Learned estimates of DFT results (not calculations)

ML-r2SCAN meta-GGA run on monoclinic RhRuSe₄ (No. 14) finished: energy of formation = -0.45 eV/atom
ML-RPBE run on Sr4As2S (I-42d), (100) surface finished: adsorption energy of N by RPBE = 1.26 eV
ML-HSE06 with spin–orbit coupling run on InP/Al0.25Ga0.75As0.8125Sb0.1875 on In0.25Al0.75As(001) (remark: this method failed a lab check) finished: hole barrier from the first layer into the second = -0.47 eV
ML-r2SCAN+rVV10 with HSE06 band edges run on zinc-blende AlSb (110) covered by trigonal BaMg₂P₂ (101̄1) finished: valence offset (film less substrate) = -0.51 eV
ML-HSE06 hybrid DFT run on Hf5S6 (P-31c) finished: estimated band gap = 0.00 eV
ML-HSE06 hybrid DFT run on Ba3SnO4 (C2/c) finished: estimated band gap = 2.71 eV
ML-r2SCAN meta-GGA run on triclinic Sr₁₅PuAlSbO₁₈ (No. 2) finished: hole mass = 10.5 m_e
ML-r2SCAN+rVV10 run on amorphous Te₀.₅₉Zn₀.₂₃S₀.₁₁Si₀.₀₇ (remark: a learned potential made the glass) finished: density = 4.95 g/cm³
ML-r2SCAN+rVV10 run on SnS₂ monolayer on a Mg (101̄0) electrode finished: unrelaxed work of separation = 7.20 J/m²
ML-r2SCAN+rVV10 with HSE06 band edges run on Pb(001) on MgWO4(010) (wolframite structure) finished: electron barrier = 0.79 eV
ML-r2SCAN meta-GGA run on tetragonal CsKCaH₄ (No. 107) finished: hole mass = 2.26 m_e
ML-r2SCAN+rVV10 with HSE06 band edges run on cubic PbSe (100) covered by cubic SrMg (100) (remark: this method failed a lab check) finished: electron barrier = -0.20 eV
an ML model of a learned potential run on amorphous magnesium aluminum yttrium oxynitride (Mg₀.₅₄Al₀.₃Y₀.₁₆O₀.₇₆₃N₀.₃₁₂) finished: density = 3.40 g/cm³
ML-r2SCAN+rVV10 run on monoclinic NiH₂₅Pt₂C₂₂N₁₅ (No. 3) finished: mean electron mass = 5.8 m_e
ML-r2SCAN+rVV10 run on P63/mmc Ti3Al(0001) on R3m BaTiO3(11-20) (remark: this method failed a lab check) finished: work of separation = 2.52 J/m²
ML-r2SCAN meta-GGA run on monoclinic Ga₃O₃N (No. 6) finished: shear modulus = 74 GPa
ML-r2SCAN meta-GGA run on amorphous Al₀.₅₉Bi₀.₂₆K₀.₁₅O₁.₃₅ (remark: a learned potential made the glass) finished: static dielectric constant = 11.3
ML-r2SCAN+rVV10, quasi-harmonic to first order run on monoclinic BaTiV₂O₈ (No. 12) finished: mean linear thermal expansion at 300 K by r2SCAN = 8.3 10⁻⁶/K
ML-r2SCAN meta-GGA run on tetragonal Ni₂CoGa (No. 139) finished: estimated band gap = 0.00 eV
ML-r2SCAN+rVV10 run on hexagonal NbAu₂ (101̄0)/4H SiC (112̄0) (remark: this method failed a lab check) finished: work of separation = 3.93 J/m²
ML-HSE06 hybrid DFT run on monoclinic CaAsO₂(PO₄) (No. 14) finished: electronic permittivity = 2.70
ML-r2SCAN meta-GGA run on Rh₂Ge on top of Ga₂AsSb (110) finished: interface energy = 0.39 J/m²
ML-r2SCAN meta-GGA run on Ga3Sc3O8 (R3m) finished: energy of formation = -2.85 eV/atom
ML-HSEsol run on triclinic Rb₄LiSr₈TeBr₁₉ (No. 1) finished: static permittivity = 6.6
ML-r2SCAN+rVV10 run on triclinic In₂AlAsP₂ (No. 1) finished: hole mass = 0.50 m_e
ML-r2SCAN meta-GGA run on trigonal ordered Mg₀.₅Cd₀.₅PdF₆ (No. 163) (remark: without LO-TO splitting) finished: top optical phonon = 637 cm-1
ML-r2SCAN+rVV10 run on monoclinic Rb₄SmSb₃ (No. 14) finished: shear modulus = 7.8 GPa
ML-r2SCAN+rVV10 run on amorphous Sn₀.₅₅H₀.₂₅N₀.₂ (density 1.898 g/cm³) (remark: a learned potential made the glass) finished: Young's modulus = 47.4 GPa
ML-r2SCAN with HSE06 band edges run on Y₂In on top of Si (110) (remark: this method failed a lab check) finished: electron barrier = 0.35 eV
ML-r2SCAN, quasi-harmonic to first order run on Zr8AlIn3GaRu9 (P-3m1) finished: mean linear thermal expansion at 300 K by r2SCAN = 7.7 10⁻⁶/K
ML-r2SCAN+rVV10 with HSE06 band edges run on hexagonal InN (0001)A covered by stannite Cu₂CdSnTe₄ (101) finished: valence offset (film less substrate) = 1.09 eV
ML-r2SCAN+rVV10 run on tetragonal Mn₂InLa₂ (No. 139) finished: energy of formation = -0.22 eV/atom